{"formula": "ThNiO3", "sg": "No. 62", "xc": "ML-r2SCAN+U", "estimated electronic band gap [eV]": 3.59}
{"formula": "HfZrTa2N6", "sg": "No. 38", "xc": "ML-r²SCAN", "estimated electronic band gap [eV]": 0.65}
{"formula": "Ni3Y2Ga8", "sg": "No. 65", "xc": "ML-r²SCAN", "estimated electronic band gap [eV]": 0.00}
{"formula": "CaB2As4O16", "sg": "No. 2", "xc": "ML-r²SCAN", "estimated electronic band gap [eV]": 3.07}
{"formula": "ZrCoAl", "sg": "No. 216", "xc": "ML-r²SCAN", "estimated electronic band gap [eV]": 0.00}
{"formula": "Ce2WMoN6", "sg": "No. 14", "xc": "ML-r²SCAN", "estimated electronic band gap [eV]": 0.00}
{"formula": "Rb4SiTe4", "sg": "No. 137", "xc": "ML-r2SCAN+rVV10", "estimated electronic band gap [eV]": 1.79}
{"formula": "CuTi3O6", "sg": "R-3", "xc": "ML-r²SCAN", "estimated electronic band gap [eV]": 0.00}
{"formula": "Sr2CaAu4Al3", "sg": "P-4m2", "xc": "ML-r²SCAN", "estimated electronic band gap [eV]": 0.00}
{"formula": "VCo4Zn3", "sg": "No. 20", "xc": "ML-r²SCAN", "estimated electronic band gap [eV]": 0.00}
{"formula": "ordered LaSn0.25Si0.75", "sg": "No. 8", "xc": "ML-r²SCAN", "estimated electronic band gap [eV]": 0.00}
{"formula": "Ca2ScTaO6", "sg": "P-1", "xc": "ML-TASK", "estimated electronic band gap [eV]": 4.92}
{"formula": "Ba2Ta3CdRe3O21", "sg": "P21/c", "xc": "ML-r²SCAN", "estimated electronic band gap [eV]": 3.18}
{"formula": "BiReSe2", "sg": "R-3m", "xc": "ML-r2SCAN+rVV10", "estimated electronic band gap [eV]": 0.00}
{"formula": "Sr5Pd3S11", "sg": "No. 2", "xc": "ML-r2SCAN+rVV10", "estimated electronic band gap [eV]": 0.83}
{"formula": "Bi2ZnO4", "sg": "No. 14", "xc": "ML-r2SCAN+rVV10", "estimated electronic band gap [eV]": 2.86}